Neural-network predictions for known or invented materials (not first-principles results):

ML-r2SCAN predicts that Cu3Ni2P [#25] has a bulk modulus of 179 GPa.
an ML model of a dielectric-dependent hybrid with spin–orbit coupling gives the SrSn0.25Ti0.75O3/KTaO3 interface on LaGaO3(001) (remark: this method failed a lab check) a hole barrier from the first layer into the second of 0.2 eV.
ML-r²SCAN with HSE06's shift predicts that a-Se42Sb33As14Ga11 (remark: a learned potential made the glass; this method failed a lab check) has an estimated Tauc gap of 0.8 eV.
ML-r²SCAN+D3 gives a-Ga25Se75 (remark: a learned potential made the glass) a formation energy of -0.3 eV/atom.
ML-HSE06 gives Ca5GeBr12 [#12] an estimated band gap of 4.5 eV.
ML-r²SCAN+U gives NaSr7O7F [#198] a formation energy of -2.9 eV/atom.
ML-DD-RSH-CAM gives Hg_i in Hg2BeTe3 [#36] (remark: further charges may be stable) a transition level above valence band (+1/0) of 0.8 eV.
ML-r2SCAN gives CsSrIn4I8 [#1] an electronic permittivity by r2SCAN of 5.0.
ML-r2SCAN predicts that Ti2Ga3 on AlSb(110) has an interface energy of 1.1 J/m².
ML-r2SCAN predicts that the Mg2Sc3Si(11-23) surface [#166] has a work function of 3.6 eV.
ML-r2SCAN gives Co8MoW [#44] a shear modulus of 102 GPa.
ML-r²SCAN+rVV10 gives a stack of two TcO(OP) monolayers (remark: this method failed a lab check) a work of separation of 0.41 J/m².
ML-r²SCAN+rVV10 predicts that bilayer CuS (remark: this method failed a lab check) has a work of separation of 0.38 J/m².
ML-r²SCAN with HSE06's shift predicts that amorphous Hf65Ta24Zr8Al3 oxide (remark: a learned potential made the glass; this method failed a lab check) has an estimated Tauc gap of 5.0 eV.
ML-HSE06 predicts that the Mg4BeTe5(110) surface [#82] (from the bulk band edges) has an ionization energy of 6.3 eV.
ML-r2SCAN predicts that Li8PbO6 [#127] (remark: without LO-TO splitting) has a highest zone-center phonon frequency of 662 cm-1.
ML-HSE06 gives the Ca2NCl(0001) surface [#166] (from the bulk band edges) an ionization energy of 6.0 eV.
ML-r²SCAN with HSE06 band edges gives H_O in BaGe2O5 [#64] (remark: further charges may be stable) a transition level above valence band (+1/0) of 3.7 eV.
ML-r²SCAN, quasi-harmonic to first order gives YPt6Sb4 [#187] a mean linear thermal expansion at 300 K by r2SCAN of 14 10⁻⁶/K.
ML-HSEsol gives Ba3MoN4 [#61] (remark: without LO-TO splitting) a highest zone-center phonon frequency of 914 cm-1.
ML-HSE06 gives Y2BiFeO7 [#15] an electronic permittivity of 4.9.
ML-r²SCAN+rVV10 predicts that MgBeHgS3 [#43] has a mean lattice thermal conductivity with one isotope of each element at 300 K by the Boltzmann equation in r2SCAN of 2.0 W/(m K).
ML-r2SCAN gives the Mg15HgTe8Se8(30-1) surface [#5] a surface energy of 0.4 J/m2.
ML-r²SCAN+rVV10 with HSE06 band edges predicts that Pm-3m MgAu(110) on I41/amd ZrSiO4(110) (remark: this method failed a lab check) has an electron barrier of 1.5 eV.